Surrogate-model predictions

silicon, Ag on Si's site next to interstitial N by ML-predicted HSE06 -> binding energy (positive if they attract) (Ag_Si(-1) + N_i(0) → Ag_Si–N_i(-1)) 1.47 eV
GaSb-I, sodium at a gallium site next to rhenium on the gallium site by surrogate HSE06 -> binding energy (positive if they attract) (Na_Ga(-2) + Re_Ga(+2) → Na_Ga–Re_Ga(0)) 0.87 eV
rutile TiO2, C_Ti-Mn_i complex by ML-predicted HSE06 -> binding energy (positive if they attract) (between neutral defects) 1.29 eV
InGaZnO4, interstitial B atoms in charge state -1, ordered crystalline by surrogate r2SCAN -> long-range migration barrier 1.49 eV
B1 MgO, As_Mg-Fe_i pair by ML-predicted HSE06 (remark: shallow levels aren't counted) -> 0/-1 thermodynamic level (from VBM) 5.38 eV
HfZrO4 [Pc], Sc at a site normally held by Zr and an interstitial H atom side by side, an ordered alloy by ML-HSE06 -> E_B (neutral) 4.92 eV
ZnTe, +1 state of interstitially diffusing Fe, zinc-blende by estimated r2SCAN -> diffusion barrier 0.39 eV
monoclinic HfO2, Lu atom occupying a Hf site beside Be on the Hf site by ML-predicted HSE06 (remark: shallow levels aren't counted) -> thermodynamic +1/0 level above the valence band 0.61 eV